ML estimates for real and hypothetical materials.

formula	space group	case	functional	remark	E_vac − E_VBM [eV]
aluminum arsenate	C2221	(011) facet	ML-DFT (r2SCAN)	-	8.20
Cu2MgO3	Immm	(013) facet	ML-DFT (r2SCAN)	-	4.74
Cs2AgTaTe4	C2	(100) facet	ML-r²SCAN+rVV10	-	4.47
Zn2InMnO4	P-3m1	(10-10) facet	ML-DFT (r2SCAN)	-	4.55
Sm2MgO4	C2/m	(101) facet	ML-DFT (r2SCAN)	4f levels left out	5.53
sodium chloride	P63/mmc	(0001) facet	ML-DFT (r2SCAN)	-	7.37
Ba2Gd3CuSiS10	P63	(11-20) facet	ML-r²SCAN+rVV10	-	3.99
HoHf2O4N	Cmcm	(110) facet	ML-DFT (r2SCAN)	4f levels left out	5.45
In2Sb4Te3Se5S	Pna21	(110) facet	ML-r²SCAN+rVV10	-	5.37
strontium ferrate(VI)	I41/amd	(112) facet	ML-DFT (r2SCAN)	-	5.96
Sr3Sc2Si3O12	Ia-3d	(211) facet	ML-DFT (r2SCAN)	-	5.22
RbYSe2	R-3m	(10-14) facet	ML-DFT (r2SCAN)	-	4.73
Ag2ScRuO5	P-1	(10-1) facet	ML-DFT (r2SCAN)	-	5.41
iron phosphate	Pnma	(010) facet	ML-r²SCAN+U	-	8.31
La3AlTiSe7	P63	(11-20) facet	ML-r²SCAN+rVV10	-	3.26
HgPt31S32	Immm	(010) facet	ML-DFT (r2SCAN)	-	5.60